compound & space group & functional & electron density of states mass [m_e] \\
\hline
Sr$_{2}$CdP$_{3}$O$_{12}$ & C2/c & ML-r²SCAN+U & 8 \\
Ti$_{5}$Ca$_{4}$Si$_{4}$O$_{22}$ & C2/m & ML-r2SCAN & 2.1 \\
NbSr$_{2}$Li$_{3}$N$_{4}$ & Pnnm & ML-r2SCAN & 1.5 \\
PbCs$_{2}$At$_{2}$Cl$_{2}$ & I4/mmm & ML-r²SCAN+rVV10 & 0.7 \\
lithium niobate (LiNbO$_{3}$) & Cmcm & ML-r2SCAN & 1.2 \\
InScO$_{3}$ & Pnma & ML-r²SCAN+U & 0.4 \\
V$_{2}$ZrSrO$_{8}$ & C2/m & ML-r2SCAN & 1.9 \\
PuSiTe5AuO2 & P1 & ML-r2SCAN & 3 \\
Pr6TcBr10 & P-1 & ML-r²SCAN+rVV10 & 5 \\
K$_{3}$Na$_{5}$Br$_{8}$ & R$\bar{3}$m & ML-r2SCAN & 0.3 \\
Sr$_{3}$CaO$_{4}$ & Pm & ML-r²SCAN+rVV10 & 0.7 \\
SnCuCl$_{6}$ & P$\bar{1}$ & ML-r2SCAN & 12 \\
CdRuF$_{6}$ & R$\bar{3}$ & ML-r2SCAN & 16 \\
HfCeO$_{5}$ & C2/c & ML-r2SCAN & 31 \\
BeAl2Se4 & I-4 & ML-r2SCAN & 0.5 \\
Mo$_{2}$Sc$_{18}$TeO$_{36}$ & P$\bar{3}$ & ML-r2SCAN & 13 \\